Estimates, from a fitted model

# ML-estimated fundamental band gap [eV]; ML-estimated linear expansion coefficient [10⁻⁶/K]; ML-estimated thermal conductivity κ [W m⁻¹ K⁻¹]
LaZn0.3Mg0.7AsO: 1.8 12.4 2.65
SbPt<sub>2</sub>I<sub>3</sub>F<sub>16</sub>: 1.9 25.4 0.91
CsYbSiS<sub>4</sub>: 2.5 16.7 1.21
Ce(InSe2)3: 1.1 13.4 0.74
SnHf<sub>0.04</sub>Zr<sub>0.96</sub>Se<sub>3</sub>: 1.0 11.6 1.15
CsTl<sub>3</sub>Te<sub>2</sub>: 0.9 25.6 0.414
As<sub>2</sub>Sr<sub>2</sub>S<sub>5</sub>: 2.3 17.5 1.05
Cs<sub>2</sub>NaTbBr<sub>6</sub>: 5.4 35.8 0.50
BeEr2Se4: 2.1 9.5 1.79
Li<sub>2</sub>CaMnF<sub>8</sub>: 3.9 18.1 2.27
GaSc<sub>3</sub>S<sub>6</sub> [Cmc2<sub>1</sub>]: 2.3 11.1 2.47
CdAgAlSe3: 2.1 5.1 0.66
Er<sub>2</sub>HgIn<sub>2</sub>S<sub>5</sub>: 2.0 11.1 1.36
Rb<sub>3</sub>Mg<sub>2</sub>Sb<sub>3</sub>Bi<sub>4</sub>O<sub>17</sub>: 3.1 11.8 1.13
ZrW<sub>2</sub>O<sub>7.6</sub>S<sub>0.4</sub>: 3.6 -7.1 3.38
InAl(CuSe2)2: 1.6 8.7 2.64
Al<sub>3</sub>Ga<sub>0.98</sub>Fe<sub>0.02</sub>O<sub>6</sub>: 6.1 6.6 10.5
Ba<sub>2</sub>ZnCa<sub>2</sub>(SO)<sub>2</sub> [I4/mmm]: 3.4 14.7 1.84
Rb<sub>2</sub>InGaTe<sub>4</sub> [I4/mcm]: 1.7 28.6 0.76
Eu<sub>3</sub>Sb<sub>0.1</sub>Bi<sub>3.9</sub>S<sub>9</sub>: 1.1 13.2 0.88
Pt4Mg(GeSe3)2: 0.9 9.6 1.51
Y(AgS)<sub>3</sub>: 1.8 14.1 0.56
CuFe0.99Co0.01AsO5: 2.4 7.4 4.27
Ba<sub>0.7</sub>Sr<sub>0.3</sub>Zn<sub>2</sub>P<sub>2</sub>: 0.77 13.3 1.77